Pd<sub>2</sub>VSe<sub>6</sub>(2 0 -1) surface (space group C2/m, monoclinic) | ML-r2SCAN+rVV10 | workfunction 5.45 eV